B1 Pd4 Zn1 (Immm) / ML-DFT-r2SCAN / plasma frequency: 4.9 eV
CrI$_3$ in bilayer form / ML-r2SCAN+rVV10 (remark: this method failed a lab check) / work of separation: 0.21 J/m²
As4 Te1 Y5 (C2/m) / ML-r2SCAN+rVV10 / bulk modulus: 80 GPa
TiN(001) on ZrO2(001) (tetragonal zirconia structure) / ML-r2SCAN+rVV10 with HSE06 band edges / electron barrier: 0.9 eV
Al4 Ba1 O7 (C2/c), $\mathrm{K_{Ba}}$ defect / ML-DFT-HSE06 (remark: further charges may be stable) / transition level above valence band (0/-1): 0.6 eV
HfY/a-ZrO$_2$ / ML-DFT-r2SCAN (remark: a learned potential made the glass; this method failed a lab check) / effective work function: 3.6 eV
Ir$_3$Pd/a-Al$_2$O$_3$ / ML-DFT-r2SCAN (remark: a learned potential made the glass) / unrelaxed work of separation: 1.2 J/m²
P21 HfZrO4(001) [ferroelectric hafnia (100)] on P-4m2 AlInAs2(112) [zincblende (110)] / ML-r2SCAN+rVV10 (remark: this method failed a lab check) / work of separation: 1.1 J/m²
Cr3 Pt4 W2 (C2/m) / ML-DFT-r2SCAN / predicted band gap: 0.0 eV
monoclinic InNbO$_4$(010) on top of tetragonal CuInSe$_2$(110) / ML-r2SCAN+rVV10 (remark: this method failed a lab check) / work of separation: 0.7 J/m²
Mg8Si7SnSb16 (P2/m), (100) surface / ML-r2SCAN+rVV10 / ionization energy: 4.7 eV
orthorhombic ScSi(111)/hexagonal AlN(0001)A interface / ML-r2SCAN+rVV10 with HSE06 band edges (remark: this method failed a lab check) / electron barrier: 2.4 eV
Rb2NaInI4 (P2/m), (001) surface / ML-r2SCAN+rVV10 / ionization energy: 4.8 eV
(101)-oriented Np1 O12 Sb4 surface (I4$_1$/a), from the bulk band edges / ML-DFT-r2SCAN / ionization energy: 7.2 eV
(10-1)-oriented In1 La1 O6 Te1 surface (P-1), from the bulk band edges / ML-DFT-HSE06 / ionization energy: 7.8 eV
Cs4CdSb2 (R-3m) / ML-HSE06 with spin-orbit coupling / predicted band gap: 1.2 eV
BaSnO$_3$/LaGaO$_3$ heterojunction on Ca$_{0.5}$Pb$_{0.5}$Zr$_{0.5}$Sn$_{0.5}$O$_3$(001) / an ML model of a dielectric-dependent hybrid+SOC (remark: this method failed a lab check) / hole barrier from the first layer into the second: -0.6 eV
In0.5Al0.0625Ga0.4375As/GaAs0.375Sb0.625 on InP(110) / ML-HSE06+SOC (remark: this method failed a lab check) / electron barrier from the first layer into the second: 0.5 eV
Y6Lu6TeWO24 (I4/m) / ML-DFT-r2SCAN / static permittivity: 21
YZrPt2 (P4/mmm), (112) surface / ML-DFT-r2SCAN / work function: 3.4 eV
(10-12)-oriented Al3 B6 Pt6 S1 Si2 surface (P6$_2$22) / ML-DFT-r2SCAN / work function: 4.9 eV
(111)-oriented Au1 Fe1 Pd2 surface (P4/mmm) / ML-DFT-r2SCAN / work function: 4.9 eV
β-Ga$_2$O$_3$(001)–PdSb$_2$ interface / ML-DFT-r2SCAN / interface energy: 1.6 J/m²
Cu1 Li6 Ni2 S12 Si3 (Pmn2$_1$) / ML-DFT-r2SCAN / bulk modulus: 45 GPa